Estimated by a model fitted to DFT

Task: estimate the ML-HSE06 hybrid DFT result for Cu_i–Vac_Al in alpha-aluminum(III) oxide.
Answer: complex binding energy (neutral defects, isolated defects minus complex) 11.5 eV

Task: estimate the estimated r2SCAN meta-GGA result for Nb hopping between interstitial positions in diamond-cubic elemental silicon (doubly positive).
Answer: migration barrier 2.12 eV

Q: What does ML-estimated HSE06 hybrid DFT give for Mn_i–Ge_Ti in rutile titanium(IV) oxide in P4_2/mnm?
A: The complex binding energy (Ge_Ti^× + Mn_i^••• -> (Ge_Ti-Mn_i)^•••, isolated defects minus complex) is 0.23 eV.

Task: estimate the ML-estimated HSE06 hybrid DFT result for Ag on C's site next to Cl on C's site in 4H-SiC in P63mc (remark: shallow levels aren't counted).
Answer: (-1/-2) CTL above the VBM 2.95 eV

Q: What does ML-estimated HSE06 hybrid DFT give for P_N–Mn_Al in wurtzite aluminium nitride in P6_3mc?
A: The complex binding energy (Mn_Al′ + P_N^× -> (Mn_Al-P_N)′, isolated defects minus complex) is 0.28 eV.

Q: What does ML-predicted HSE06 hybrid DFT give for W_Hf–Re_Hf in monoclinic hafnium(IV) oxide (remark: shallow levels aren't counted)?
A: The (+4/+3) CTL above the VBM is 2.17 eV.

Q: What does ML-predicted HSE06 hybrid DFT give for W_In–S_O in c-diindium trioxide (remark: shallow levels aren't counted)?
A: The (+7/+5) CTL above the VBM is 0.06 eV.

Task: estimate the ML-HSE06 hybrid DFT result for Al on C's site next to Ba on C's site in C in Fd-3m.
Answer: complex binding energy (neutral defects, isolated defects minus complex) 4.87 eV